Machine-learning estimates for possibly hypothetical materials

1. Ge<sub>15</sub>H<sub>12</sub>N<sub>2</sub>O [P-1]: ML-r2SCAN+rVV10 shifted to the HSE06 gap V-number 6.9
2. NaCl (100)/CaZrO<sub>3</sub> (100) interface: ML-r2SCAN+rVV10 interface dipole Δ -0.72 eV
3. TiAl<sub>3</sub> (001)/NaInS<sub>2</sub> (10-14) stack: ML-r2SCAN+rVV10 with HSE06 band edges (remark: this method failed a lab check) Schottky barrier Φ<sub>p</sub> 2.62 eV
4. As<sub>2</sub>Mg<sub>3</sub>O<sub>7</sub>Sr<sub>5</sub>Zr(001) [I4/mmm]: ML-DFT-r2SCAN estimated band gap at the surface 1.17 eV
5. In5Bi8 [I-43m]: ML-DFT-r2SCAN Debye temperature 102 K
6. Fe (110) on MnP-structured IrSi (010): ML-r2SCAN+rVV10 (remark: this method failed a lab check) contact angle 56 deg
7. C<sub>14</sub>H<sub>15</sub>NO<sub>2</sub> [Aea2]: ML-r2SCAN+rVV10 energy separation ΔE to the next valence band 0.012 eV
8. BaBi<sub>4</sub>Ge<sub>3</sub>O<sub>15</sub>Ti [P2<sub>1</sub>/m]: ML-r2SCAN shifted to the HSE06 gap absorption threshold for vertical transitions at α = 1 μm⁻¹ 4.39 eV
9. Ge<sub>2</sub>LaO<sub>8</sub>Pa [I-4m2]: ML-r2SCAN shifted to the HSE06 gap V-number 33.0
10. KS<sub>2</sub>Sm [R-3m]: ML-r2SCAN and r2SCAN+rVV10 ionic dielectric constant ε<sub>ion</sub> 6.8
11. BiPd<sub>2</sub>Sr [Pna2<sub>1</sub>]: ML-DFT-r2SCAN unscreened Drude plasma frequency ħω_p 2.02 eV
12. AuCo<sub>2</sub>Cu<sub>4</sub>Pd [R3]: ML-DFT-r2SCAN interband imaginary permittivity ε″ at 1.5 eV 27.0
13. Hf<sub>2</sub>NNbPt [P6<sub>3</sub>/mmc]: ML-DFT-r2SCAN visible light transmittance of a 10 nm film 22.6 %
14. CoGaNb [P-62m]: ML-DFT-r2SCAN density of states at the Fermi energy 0.104 per eV per atom
15. Al<sub>2</sub>P<sub>4</sub>Sr<sub>3</sub> [C2/c], Be<sub>Al</sub>, Δμ at the growth limit of lowest defect ΔH<sub>f</sub>: ML-r2SCAN with HSE06 band edges (remark: further charges may be stable) formation energy at the VBM for charge state -1 1.44 eV
16. Ni2VPb [I4/mmm]: ML-DFT-r2SCAN maximum ρλ over the transport axes 29.2 ×10⁻¹⁶ Ω m²